## cubic Li2Se(110) with a trigonal CaMg2Sb2(10-11) overlayer, lattice match 2
ML-r2SCAN+rVV10 results
remark: this method failed a lab check
work per unit area to separate the interface into two free surfaces: 0.50 J m⁻²

## SiO2(101) (α-cristobalite structure)/Al(001) interface
ML-r2SCAN+rVV10 with HSE06 band edges results
n-SBH: 3.55 eV

## cubic Pt(100) deposited on tetragonal AgInSe2(110)
ML-r2SCAN+rVV10 with HSE06 band edges results
remark: this method failed a lab check
n-SBH: -0.23 eV

## monoclinic C2 Hf4 O1(20-1) surface (space group Cc, monoclinic)
ML-r2SCAN meta-GGA results
E_vac − EF: 3.75 eV

## monoclinic Li2 O39 V18 (space group C2/m, monoclinic)
ML-r2SCAN+U results
Drude plasma frequency: 0.74 eV

## orthorhombic Al3 Er2 N5(010) surface (space group Pca21, orthorhombic)
ML-r2SCAN meta-GGA results
remark: 4f levels left out
ionisation energy: 3.90 eV

## a-Y0.7Al0.3O1.09N0.27/4H-SiC
ML-r2SCAN with hybrid band edges results
remark: a learned potential made the glass; this method failed a lab check
conduction-band offset ΔEc (Y0.7Al0.3O1.09N0.27 relative to 4H-SiC): 0.21 eV

## Si0.125Ge0.875/Si0.34375Ge0.65625 on Ge(110)
ML-HSE06 + SOC results
remark: this method failed a lab check
valence band discontinuity ΔEv (positive if higher in Si0.125Ge0.875): 0.14 eV

## tetragonal In2 Si1 Te1(110) surface (space group I-42d, tetragonal)
ML-r2SCAN+rVV10 results
specific surface energy: 0.65 J m⁻²

## a-Zn0.37Sn0.31Mg0.22Ga0.1Ox
ML-r2SCAN+rVV10 results
remark: a learned potential made the glass
E: 117 GPa

## Mn6Te5 (space group C2/m)
ML-r2SCAN+rVV10 results
E_f: -0.44 eV/atom

## chalcopyrite lithium gallium selenide, one lithium and one gallium atom with their lattice sites swapped, charge: 0
ML-r2SCAN meta-GGA results
formation energy of a pair of neighbouring anti-site defects: 1.45 eV

## WOSe (2L)
ML-r2SCAN+rVV10 results
remark: this method failed a lab check
energy per unit area required to separate the layers: 0.348 J m⁻²

## Pt3Sn on top of SiGe(100)
ML-r2SCAN with HSE06 band edges results
remark: this method failed a lab check
n-SBH: 0.81 eV

## TiZnBi2Se3O4 (space group P-1), Ti and Zn on each other's sites, charge: 0
ML-r2SCAN meta-GGA results
formation energy of a pair of neighbouring anti-site defects: 1.17 eV

## Sr3Se2Te (space group P-3m1), (10-10) surface, from the bulk band edges
ML-r2SCAN+rVV10 results
ionisation energy: 3.91 eV

## monoclinic Ba1 Ca5 Se6 (space group C2/m, monoclinic)
ML-r2SCAN and r2SCAN+rVV10 results
static dielectric constant: 11.7

## Na3LaCu3O3(AsO4)3 (space group P63/m)
ML-r2SCAN+U results
hole eff. mass: 5.7 m_e

## Pm-3m CsBr(110) on Fm-3m PbS(100)
ML-r2SCAN+rVV10 with HSE06 band edges results
valence band discontinuity ΔEv (positive if higher in CsBr): -2.38 eV

## YPdIn2 (space group Cmcm), (112) surface
ML-BEEF-vdW, on RPBE's structures results
CO adsorption energy (BEEF-vdW): -0.95 eV

## a-Si–B–P–C (7 at.% Si, 6 at.% B, 3 at.% P and 84 at.% C)
ML-r2SCAN meta-GGA results
remark: a learned potential made the glass
energy of formation ΔEf: 0.30 eV/atom

## tetragonal As2 Ca1 Se4 (space group P41212, tetragonal)
ML-HSE06 hybrid DFT results
ε_inf: 8.1

## triclinic As2 Cu5 O12 (space group P-1, triclinic)
ML-r2SCAN meta-GGA results
effective mass of electrons: 4.1 m_e

## trigonal Ge1 O3 Sc1(10-10) surface (space group P-31m, trigonal)
ML-r2SCAN meta-GGA results
specific surface energy: 1.06 J m⁻²

## AuIn2(111)–single-layer BiOBr interface
ML-r2SCAN+rVV10 results
work of adhesion W_adh for rigid separation: 0.28 J m⁻²

## monoclinic Bi4 O16 Pa1 Ta3 (space group P21/m, monoclinic)
ML-r2SCAN meta-GGA results
static dielectric constant: 59.0

## trigonal Cr1 O6 S1 Tb1 (space group P-31c, trigonal), migration of the terbium vacancy, ion charge: 3, path: the easiest
ML-r2SCAN+U on a learned potential's paths results
barrier height for migration: 3.82 eV

## hexagonal strontium telluride (SrTe) (space group P63/mmc, hexagonal), (20-21) face
ML-r2SCAN+rVV10 results
specific surface energy: 0.62 J m⁻²

## trigonal Al1 Ca1 F6 K1 (space group P3, trigonal)
ML-r2SCAN meta-GGA results
effective mass of electrons: 0.58 m_e

## amorphous Si22Se75S3
ML-r2SCAN meta-GGA results
remark: a learned potential made the glass
static relative permittivity: 6.24

## Sm4Re3Zn5 (space group P21/m), (001) surface
ML-r2SCAN meta-GGA results
E_vac − EF: 3.35 eV

## tetragonal N4 Si1 Zn4(100) surface (space group I-4, tetragonal)
ML-r2SCAN meta-GGA results
specific surface energy: 1.84 J m⁻²